Q: What does ML-r²SCAN give for MoCu2 (P6/mmm)?
A: The unscreened plasma energy of free electrons is 5.67 eV.

Task: estimate the ML-r²SCAN+rVV10 result for Si3Ag2Sn2Se7 (R-3m).
Answer: unscreened plasma energy of free electrons 1.56 eV

Q: What does ML-r²SCAN give for SrCu3Ir4O12 (Im-3)?
A: The unscreened plasma energy of free electrons is 1.79 eV.

Task: estimate the ML-r²SCAN result for AlCu5Ga7 (Imm2).
Answer: unscreened plasma energy of free electrons 5.62 eV